Estimates, from a fitted model

For each compound: ML-estimated highest zone-centre phonon frequency [cm-1]; ML-estimated Debye temperature [K]; ML-estimated thermal conductivity [W/(m K)]
Tb0.3Y0.7H3O3: 3461 440 2.32
NaLi2As (Pmmn, no. 59): 381 400 3.08
SBr2O6: 1131 190 2.05
Sr4Nb2O9: 798 410 2.29
Cs2PtN2: 1073 140 1.79
Cu2FeGeO4: 724 350 2.65
Ba3Dy6Bi2Te14S: 197 180 0.52
SnO2I: 675 240 4.53
TlZnTe3: 190 150 0.63
Cs3B2N3O9I6: 1719 140 0.83
Rb0.04NbS4Ag2.96: 418 180 0.97
YbRu2Si2: 431 310 17.4
HCaVO4: 1840 440 3.37
SnNiO2: 599 320 6.2
NiIn2: 191 270 101
CoS2O9 (P-1, no. 2): 1349 300 3.11